ML estimates for possibly hypothetical materials (not calculations)

ML-r2SCAN+U run on CaCdCoF6 (space group P-1) finished: incompressibility = 81 GPa
ML-DFT (r2SCAN) run on 3C-SiC(100)/Pd interface finished: specific interfacial energy = -0.37 J m⁻²
ML-hybrid DFT (HSE06) run on Na5IO6(10-1) surface (space group C2/m, monoclinic), from the bulk band edges finished: valence band maximum below the vacuum level = 5.96 eV
ML-DFT (r2SCAN) run on Hf3Co2B7 (space group C2/m, monoclinic) finished: estimated bandgap energy = 0.00 eV